Estimated by a model fitted to DFT

P41212 TeO2(110) grown on P41212 SiO2(100) was studied in ML-estimated r²SCAN+rVV10, where its work per unit area to separate the interface into two free surfaces equals 2.5 J/m2.
Within ML-estimated r²SCAN+rVV10, P21/m TaS3(10-2) grown on Fm-3m LuN(100) (remark: this method failed a lab check: work of separation) is found to have a work per unit area to separate the interface into two free surfaces of 0.6 J/m2.
Within ML-estimated r²SCAN+rVV10, Fm-3m PbTe(100) grown on F-43m BP(100) is found to have a work per unit area to separate the interface into two free surfaces of 1.6 J/m2.
P63/mmc TiSe(10-10) grown on P63/mmc Ho(10-11) was studied in ML-estimated r²SCAN+rVV10, where its work per unit area to separate the interface into two free surfaces equals 2.2 J/m2.
Within ML-estimated r²SCAN+rVV10, Pb(111) on Ta2O5(110) (remark: this method failed a lab check: a work of adhesion's change between two substrates) is found to have a reversible work per unit area to separate the interface into two free surfaces of 0.6 J/m2.
Fm-3m Co2FeAl(110) grown on Pm-3m RbGeI3(100) was studied in ML-estimated r²SCAN+rVV10 (remark: this method failed a lab check: work of separation), where its work per unit area to separate the interface into two free surfaces equals 1.5 J/m2.
P4/nmm TaMoN(001) on Cmcm HfSi2(021) was studied in ML-estimated r²SCAN+rVV10, where its work per unit area to separate the interface into two free surfaces equals 1.6 J/m2.
Fm-3m YB12(111) grown on Pmmn RuB2(100) was studied in ML-estimated r²SCAN+rVV10, where its work per unit area to separate the interface into two free surfaces equals 4.6 J/m2.
I4/mmm WSi2(101) on I4/mmm Pa(110) was studied in ML-estimated r²SCAN+rVV10, where its work per unit area to separate the interface into two free surfaces equals 3.7 J/m2.
Within ML-estimated r²SCAN+rVV10, Cmcm Fe3Al2Si4(010) grown on Pm-3m YZn(110) is found to have a work per unit area to separate the interface into two free surfaces of 3.1 J/m2.
R-3m HgIn(01-12) grown on Cmce FeSi2(010) was studied in ML-estimated r²SCAN+rVV10 (remark: this method failed a lab check: work of separation), where its work per unit area to separate the interface into two free surfaces equals 1.7 J/m2.
Within ML-estimated r²SCAN+rVV10, Pnma ZrGe(001) grown on R-3m Ba2PCl(0001) (remark: this method failed a lab check: work of separation) is found to have a work per unit area to separate the interface into two free surfaces of 0.7 J/m2.
I4/mmm ZrAl3(001) grown on F-43m GaP(110) was studied in ML-estimated r²SCAN+rVV10 (remark: this method failed a lab check: work of separation), where its work per unit area to separate the interface into two free surfaces equals 1.5 J/m2.
Fm-3m Cu(111) grown on P6/mmm ThNi2(10-10) was studied in ML-estimated r²SCAN+rVV10, where its work per unit area to separate the interface into two free surfaces equals 3.2 J/m2.
Within ML-estimated r²SCAN+rVV10, I4/mmm RbAgO(110) grown on C2/m Al2O3(100) is found to have a work per unit area to separate the interface into two free surfaces of 0.4 J/m2.
I4/mcm Zr2Si(101) grown on P63/mmc MnTe(10-12) was studied in ML-estimated r²SCAN+rVV10 (remark: this method failed a lab check: work of separation), where its work per unit area to separate the interface into two free surfaces equals 1.8 J/m2.
P6422 TaSi2(10-11) grown on C2221 Y3TaO7(010) was studied in ML-estimated r²SCAN+rVV10 (remark: this method failed a lab check: work of separation), where its work per unit area to separate the interface into two free surfaces equals 1.4 J/m2.
Fm-3m Cu(111) grown on Immm Li2PdO2(001) was studied in ML-estimated r²SCAN+rVV10 (remark: this method failed a lab check: work of separation), where its work per unit area to separate the interface into two free surfaces equals 0.8 J/m2.
Within ML-estimated r²SCAN+rVV10, C2221 Y3TaO7(010) grown on I-42d CaGeN2(001) is found to have a work per unit area to separate the interface into two free surfaces of 2 J/m2.
Within ML-estimated r²SCAN+rVV10, Pm-3m YMg(110) grown on P-4m2 Ga2AsP(112) [zincblende (110)] (remark: this method failed a lab check: work of separation) is found to have a work per unit area to separate the interface into two free surfaces of 2.4 J/m2.
Fm-3m YB12(100) on Pbca HfO2(010) was studied in ML-estimated r²SCAN+rVV10 (remark: this method failed a lab check: work of separation), where its work per unit area to separate the interface into two free surfaces equals 2.8 J/m2.
P-6m2 ZrTe(10-10) grown on Fm-3m CeO2(110) was studied in ML-estimated r²SCAN+rVV10 (remark: this method failed a lab check: work of separation), where its work per unit area to separate the interface into two free surfaces equals 0.5 J/m2.
P42/mnm RuO2(101) on Im-3m Nb(100) was studied in ML-estimated r²SCAN+rVV10, where its work per unit area to separate the interface into two free surfaces equals 4.9 J/m2.
P63/mmc VP(10-10) grown on Fm-3m Th(111) was studied in ML-estimated r²SCAN+rVV10, where its work per unit area to separate the interface into two free surfaces equals 2.8 J/m2.
Within ML-estimated r²SCAN+rVV10, Ccce AuSn4(110) grown on Pm-3m PrMg(110) is found to have a work per unit area to separate the interface into two free surfaces of 2 J/m2.
Within ML-estimated r²SCAN+rVV10, Fm-3m Cu(100) grown on Fm-3m PbTe(111) (remark: this method failed a lab check: work of separation) is found to have a work per unit area to separate the interface into two free surfaces of 1.3 J/m2.
Pm-3m LaSn3(100) on P-3m1 Ho2O2Se(0001) was studied in ML-estimated r²SCAN+rVV10 (remark: this method failed a lab check: work of separation), where its work per unit area to separate the interface into two free surfaces equals 1 J/m2.
Within ML-estimated r²SCAN+rVV10, P4132 Mo3Al2C(100) grown on F-43m LiZnN(100) (remark: this method failed a lab check: work of separation) is found to have a work per unit area to separate the interface into two free surfaces of 2.9 J/m2.
Im-3m Nb(111) on Pm-3m HfRu(100) was studied in ML-estimated r²SCAN+rVV10, where its work per unit area to separate the interface into two free surfaces equals 5 J/m2.
P21 HfZrO4(001) [ferroelectric hafnia (100)] grown on Pna21 ZnSiN2(010) was studied in ML-estimated r²SCAN+rVV10, where its work per unit area to separate the interface into two free surfaces equals 3.1 J/m2.
Within ML-estimated r²SCAN+rVV10, Fm-3m VN(100) grown on Pbcn FeAl3Si2(001) is found to have a work per unit area to separate the interface into two free surfaces of 2.5 J/m2.
Within ML-estimated r²SCAN+rVV10, Sc(0001) on TiO2-terminated SrTiO3(001) (remark: this method failed a lab check: a work of adhesion's change between two substrates) is found to have a reversible work per unit area to separate the interface into two free surfaces of 2.9 J/m2.